At the ML-HSE06 level, orthorhombic Te2SO3 (Pmn21) shows a high-frequency dielectric constant ε_∞ of 5.3. According to ML-r²SCAN+rVV10, the Cu2As4S3Cl2 homobilayer (remark: this method failed a lab check) has a work of adhesion of 0.35 J/m^2. According to ML-r²SCAN, rhombohedral Cs2B12Cl12 (R-3) (300 K) has an isotope-pure lattice thermal conductivity (LTC) of 0.4 W/m·K. According to ML-r²SCAN+rVV10, KAsTeS (Cc) has a hole mass of 1.1 m_e. According to ML-HSE06, Pd on Te's site in CsTlTe2 (P21212) (remark: further charges may be stable) has a (0/+) level relative to the valence band maximum of 0.3 eV. According to ML-r²SCAN+U, monoclinic MnCoTePb2O8 (Pc) (remark: without LO-TO splitting) has a highest optical phonon frequency at Γ of 700 cm⁻¹. According to ML-r²SCAN+rVV10, monoclinic Zn6AgTl3Li2Se12 (C2) has a heat of formation of -0.7 eV per atom. According to ML-r²SCAN, monoclinic SnCu2BaS4 (C2) has a hole mass of 1.0 m_e. According to ML-r²SCAN with HSE06's shift, a-Si0.64Al0.13Nb0.11Ca0.12OxNy (N/(N+O) = 0.28) (remark: a learned potential made the glass; this method failed a lab check) has a predicted optical band gap (Tauc) of 4.0 eV. At the ML-r²SCAN+rVV10 with HSE06 band edges level, cubic Sc2O3(100) deposited on orthorhombic Na2PtO2(011) shows a valence band offset E_v(Sc2O3) − E_v(Na2PtO2) of -2.0 eV. According to ML-r²SCAN with hybrid band edges, 4H-SiC covered by amorphous Si0.9Sm0.1O1.95 (remark: a learned potential made the glass; this method failed a lab check; 4f levels left out) has a conduction band offset E_c(Si0.9Sm0.1O1.95) − E_c(4H-SiC) of 2.7 eV. According to ML-r²SCAN with HSE06's shift, a-Mg0.82Si0.18OxNy (N/(N+O) = 0.19) (remark: a learned potential made the glass; this method failed a lab check) has a predicted optical band gap (Tauc) of 3.9 eV. According to ML-r²SCAN with HSE06's shift, a-Ga0.51Sn0.49O1.745 (remark: a learned potential made the glass; this method failed a lab check) has a predicted optical band gap (Tauc) of 2.5 eV. According to ML-r²SCAN with HSE06 band edges, antisite niobium on the lead sublattice (NbPb) in monoclinic Pb2NbO8F2Cl (P21) (at the chemical potential limit most favorable to the defect) (remark: further charges may be stable) has a midgap formation energy of 2.8 eV. At the ML-r²SCAN+rVV10 with HSE06 band edges level, hexagonal Zr3Al3C5(0001) on a tetragonal Bi2O2Se(112) substrate, fit 2 (remark: this method failed a lab check) shows a Schottky barrier to the conduction band of -0.6 eV. At the ML-r²SCAN level, tetragonal Zr2Al8CuSi3W3 (I4mm) shows a predicted electronic band gap of 0.0 eV. According to ML-r²SCAN+rVV10, a-Si0.76Li0.2Ca0.04O1.66 (remark: a learned potential made the glass) has a density of 2.3 g cm⁻³. At the ML-r²SCAN with HSE06's shift level, amorphous Ta43N27Si27Ge3 oxide (remark: a learned potential made the glass; this method failed a lab check) shows a predicted optical band gap (Tauc) of 4.4 eV. At the ML-r²SCAN on a learned potential's paths level, selenium vacancy migration in monoclinic ordered Ti0.75Zr0.25Se2 (P2) (ion charge: -2, path: the easiest) shows a migration energy of 1.3 eV. According to an ML model of a dielectric-dependent hybrid + spin-orbit coupling, the β-(AlxGa1−x)2O3 (x = 0.375)/β-Al0.75In0.5Ga0.75O3 interface grown on β-Al0.5Ga1.5O3(010) (remark: this method failed a lab check) has a valence band offset E_v(β-Al0.75Ga1.25O3) − E_v(β-Al0.75In0.5Ga0.75O3) of -0.1 eV. At the ML-r²SCAN+rVV10 level, 1L-PtTe2 contacted by ZrSiSe shows an unrelaxed interfacial cleavage energy of 0.3 J/m^2. According to ML-r²SCAN+rVV10, Cs2GaEuBr6 (R3) has a heat of formation of -1.8 eV per atom. At the ML-r²SCAN level, triclinic AcB2O4Br (P-1) shows a heat of formation of -2.9 eV per atom. According to ML-r²SCAN, monoclinic Hf2RbKO5 (C2/m) has a hole mass of 4 m_e. At the ML-PBEsol level, rhombohedral Ti7Ca6N14 (R-3) shows a shear elastic modulus of 90 GPa. At the ML-r²SCAN+rVV10 level, P63/mmc Mg(0001) on P63/mmc MnBi(10-11) (remark: this method failed a lab check) shows an interfacial work of separation of 1.3 J/m^2. At the ML-r²SCAN with HSE06's shift level, amorphous P37Ni34Zn29 oxide (remark: a learned potential made the glass; this method failed a lab check) shows a predicted optical band gap (Tauc) of 4.8 eV. According to ML-r²SCAN, tetragonal Sn2MoNb (I4/mmm) has a heat of formation of 0.1 eV per atom. According to ML-r²SCAN+rVV10, the Mg(0001)/anti-anatase-structured Mo2N(001) interface (remark: this method failed a lab check) has an interfacial work of separation of 2.2 J/m^2. According to ML-r²SCAN+rVV10, the (101) surface of orthorhombic BiOF (Pnma) has a surface formation energy of 0.6 J/m^2. According to ML-RPBE, the (001) surface of tetragonal Mg5Sr6 (I4/mmm) has a N adsorption energy (RPBE) of -1.1 eV. According to ML-r²SCAN, rhombohedral Al4Hf2C5 (R-3m) has an average linear thermal expansivity at T = 300 K of 6 ppm/K.